Output of a DFT surrogate for possibly hypothetical materials (not first-principles results)

Task: estimate the ML-r²SCAN+rVV10 with HSE06 band edges result for YSi(001) (Cmcm) on a HoAuSn(100) (F-43m) substrate (remark: this method failed a lab check; 4f levels left out).
Answer: n-type Schottky barrier height 0.1 eV

Task: estimate the ML-r²SCAN+rVV10 with HSE06 band edges result for ScAs(100) (Fm-3m) on a RbTmS2(10-14) (R-3m) substrate (remark: this method failed a lab check; 4f levels left out).
Answer: n-type Schottky barrier height 1.2 eV